# ML estimates for possibly hypothetical materials

an ML model of the study of a defect (r2SCAN, against HSE06's band edges) run on Cu2In2TeS3 (C2), interstitial H (remark: further charges may be stable) finished: defect formation enthalpy at mid-gap EF under the growth conditions most favourable to the defect = 1.36 eV
ML-r2SCAN with HSE06 band edges run on rhombohedral RbBrF2 (R-3m), Br_F center (remark: further charges may be stable) finished: donor level (0/+) above Ev = 1.04 eV
ML-r2SCAN with HSE06 band edges run on orthorhombic magnesium tantalum beryllium oxide (Mg6TaBeO9) (Cmme), N_O center, in the growth limit that most favours this defect (remark: further charges may be stable) finished: formation energy with the Fermi level at midgap = 0.32 eV
ML-r2SCAN+rVV10 run on CsGe2I5 (Pmn21) finished: predicted Eg = 1.58 eV